Estimates, from a fitted model

# ML-estimated melting point [kelvin]; ML-estimated mean atomic volume [Å³]
PtBe, 2100 11.25
Bi₂FeS₄, 1100 23.1
S₃P₂, 580 23.1
Te₂GeO₅, 1100 14.98
K2BaSnS4, 1300 28.7
YbGe₂, 1300 20.8
Sr6Sb6O17, 1600 14.51
Os₂EuRb₇Br₁₂Cl₆, 720 33.0